| formula | space group | case | method | remark | result |
|---|---|---|---|---|---|
| CsF6KRh | No. 149 | - | ML-DFT (r2SCAN) | - | estimated energy gap 0.53 eV |
| ML SnS2 in contact with IrO2(110) | - | - | ML-r²SCAN+rVV10 | - | work of adhesion W_adh for rigid separation 0.40 J m⁻² |
| Al2O3(0001) (R-3c) with a K2SnCl6(111) (Fm-3m) overlayer | - | - | ML-r²SCAN+rVV10 | this method failed a lab check | interfacial work of separation 0.61 J m⁻² |
| Al2Ca (20-23) surface | No. 194 | - | ML-DFT (r2SCAN) | - | surface energy σ 1.02 J m⁻² |
| BiCu3S4 | No. 121 | pair of Bi_Cu and Cu_Bi antisite defects, charge: 0 | ML-DFT (r2SCAN) | - | formation energy of a pair of neighbouring anti-site defects 0.86 eV |
| Ge8SSeTe6 | No. 44 | - | ML-r²SCAN+rVV10 | - | heat of formation -0.04 eV per atom |
| K2MgF4 | I4/mmm | (110) surface | ML-r²SCAN+rVV10 | - | ionisation energy 7.93 eV |
| Ir3Pd2Ta | No. 164 | - | ML-DFT (r2SCAN) | - | heat of formation -0.33 eV per atom |